Machine-learning estimates for possibly hypothetical materials (not first-principles results):

| Compound | Space group | Case | Theory | Remark | Result |
|---|---|---|---|---|---|
| NaCl | Fm-3m | - | ML-r²SCAN | - | shear modulus 16.6 GPa |
| SnIrMgCa | Cmc2_1 | (010) slab | ML-r²SCAN | - | work function 2.69 eV |
| AlGaSb2(001) contacted by ErBi | - | - | ML-r²SCAN | - | interface energy 0.26 J/m² |
| AlSr2BaO4F | I4/mcm | hydrogen in an interstitial position, optimal growth conditions for forming the defect | ML-r2SCAN with HSE06 band edges | further charges may be stable | formation energy with Fermi level in mid gap 1.48 eV |
| non-crystalline Ti33Se67 | - | - | ML-r²SCAN | a learned potential made the glass | static dielectric constant 22.8 |
| InZr4N2 | Cmcm | - | ML-r²SCAN | - | resistivity at 300 K 41.7 μΩ cm |
| a-Fe59P32Co9 | - | - | ML-r²SCAN | a learned potential made the glass | formation energy -0.19 eV/atom |
| Mn2NiAg2S6 | C2/m | - | ML-r2SCAN+rVV10 | - | mean lattice thermal conductivity with one isotope of each element at 300 K by the Boltzmann equation in r2SCAN 2.98 W/(m K) |
| Ti3HfO8 | P2/m | - | ML-r2SCAN, quasi-harmonic to first order | - | mean linear thermal expansion at 300 K by r2SCAN 8.0 10⁻⁶/K |
| Hg2AgY4PO12 | Pbam | - | ML-r²SCAN | - | mean electron effective mass 1.37 electron masses |
| non-crystalline Si0.69Ge0.31O1.381N0.413 | - | - | ML-r²SCAN | a learned potential made the glass | static dielectric constant 5.54 |
| Pnma Sb2S3(100) with a P-3m1 La2O3(0001) overlayer | - | - | ML-r2SCAN+rVV10 with HSE06 band edges | - | valence offset (film less substrate) -1.23 eV |
| Zn | Fm-3m | dilute Ru dopant | ML-r²SCAN | - | heat of solution from its element -0.11 eV |
| a-Al2O3 with a Mn3W overlayer | - | - | ML-r²SCAN | a learned potential made the glass | unrelaxed work of separation 2.32 J/m² |
| Au11BaSi | C2/m | - | ML-r²SCAN | - | formation energy -0.21 eV per atom |
| SnZrS2 | R3m | - | ML-r²SCAN | - | formation energy -1.22 eV per atom |
| single-layer BiOBr/Pt(110) | - | - | ML-r2SCAN+rVV10 | - | unrelaxed work of separation 0.72 J/m² |
| Mn11SrSi3B4 | Pbcm | - | ML-r²SCAN | - | estimated band gap 0.00 eV |
| amorphous Ag80B20 oxide | - | - | ML-r2SCAN with HSE06's shift | a learned potential made the glass; this method failed a lab check | estimated Tauc gap 2.20 eV |
| YZn | Pm-3m | Zn and Y on each other's sites, charge: 0 | ML-r²SCAN | - | energy to exchange two nearby atoms 2.48 eV |
| CdZn6SiSb5P9 | Fdd2 | - | ML-r²SCAN | - | formation energy -0.17 eV per atom |
| Ga7Te10 | R32 | zinc replacing gallium | an ML model of the study of a defect (r2SCAN+rVV10, against HSE06's band edges) | further charges may be stable | defect's formation energy in mid-gap, under the growth that favours it 0.22 eV |
| Cu2Pd5La4 | P2/m | (111) slab | ML-r²SCAN | - | work function 3.07 eV |
| ZnPtI6 | C2/m | - | ML-HSE06 | - | estimated band gap 1.27 eV |
| Pnnm PtGe2(010) on P42/nmc HfO2(101) | - | - | ML-r2SCAN+rVV10 | this method failed a lab check | work of separation 0.88 J/m² |
| SrErGa4O7 | C2 | - | ML-r2SCAN+U | 4f levels left out | estimated band gap 2.56 eV |
| Cr5Mn2Li3Se3O12F8 | P1 | - | ML-HSE06 | - | estimated band gap 2.75 eV |
| InP/AlAs interface on InP(001) | - | - | ML-HSE06 with spin–orbit coupling | this method failed a lab check | electron barrier from the first layer into the second 0.33 eV |
| MgSe0.8125Te0.1875/AlAs on GaSb(001) | - | - | ML-HSE06 with spin–orbit coupling | this method failed a lab check | electron barrier from the first layer into the second -0.40 eV |
| Mg2RhY | Cmcm | (131) slab | ML-r²SCAN | - | work function 3.55 eV |
| MoPd | Pmma | neutral Pd vacancy, Pd-rich | ML-r²SCAN | - | formation energy 2.57 eV |
| amorphous Mo43W49Zr8 | - | - | ML-r²SCAN | a learned potential made the glass | formation energy 0.36 eV/atom |